# Properties predicted by machine learning

Compound; Space group; Case; Functional; Result
Sc4Tl2Se6S14O7; C2; -; ML-r2SCAN shifted to the HSE06 gap with spin–orbit coupling; Abbe coefficient 9.0
Ru2CoW; Cmcm; -; ML-r2SCAN; interband ε_2 at 3 eV 34.1
Mg9Cd2HgSe8S4; Imm2; -; ML-r2SCAN; pressure derivative of the band gap 52 meV/GPa
Mg2Pa2Al12Cu3; P-4m2; -; ML-r2SCAN; ρ_0λ product 24.8 ×10⁻¹⁶ Ω m²
SnSc2La2SrS8; Fd-3m; -; ML-r2SCAN; E_g (r2SCAN, no SOC) 1.55 eV
indium nitride (11-20) (P63mc) grown on CuBSe2(101) (I-42d); -; -; ML-r2SCAN+rVV10; shortest distance across the interface 1.79 Å
Sr5Au2Ga; I4/mcm; (101) surface; ML-r2SCAN; tensile surface stress τ averaged over in-plane directions 0.38 N/m
zinc germanium nitride (010) (Pna21) grown on barium hexafluorostannate (01-12) (R-3); -; -; ML-r2SCAN+rVV10; potential step due to the interface dipole 0.30 eV